GaSb/In0.5625Al0.1875Ga0.25P heterojunction, strained to InAs (001) by ML-HSE06 + spin-orbit coupling (remark: this method failed a lab check) => electron barrier from the first layer into the second -0.29 eV
In0.1875Ga0.8125As/Ge on GaAs(001) by ML-HSE06 + spin-orbit coupling (remark: this method failed a lab check) => electron barrier from the first layer into the second 0.18 eV
InAs/CdxMg1−xSe (x = 0.3125) heterojunction, strained to In0.5Al0.5As (001) by ML-HSE06 + spin-orbit coupling (remark: this method failed a lab check) => electron barrier from the first layer into the second 0.84 eV
In0.0625Ga0.9375As/In0.375Al0.3125Ga0.3125As on GaAs(001) by ML-HSE06 + spin-orbit coupling (remark: this method failed a lab check) => electron barrier from the first layer into the second 0.06 eV
Al0.9375Ga0.0625As0.75Sb0.25/In0.3125Al0.375Ga0.3125As0.6875Sb0.3125 on GaAs(001) by ML-HSE06 + spin-orbit coupling (remark: this method failed a lab check) => electron barrier from the first layer into the second 0.07 eV
In0.375Al0.4375Ga0.1875As0.4375Sb0.5625/InAs1−xPx (x = 0.5625) heterojunction, strained to InP (110) by ML-HSE06 + spin-orbit coupling (remark: this method failed a lab check) => electron barrier from the first layer into the second -0.59 eV
GaAs0.875Sb0.125/Al0.3125Ga0.6875As0.6875P0.3125 on GaAs(001) by ML-HSE06 + spin-orbit coupling (remark: this method failed a lab check) => electron barrier from the first layer into the second 0.34 eV
GaAs1−xSbx (x = 0.125)/Ge heterojunction, strained to InP (001) by ML-HSE06 + spin-orbit coupling (remark: this method failed a lab check) => electron barrier from the first layer into the second -0.04 eV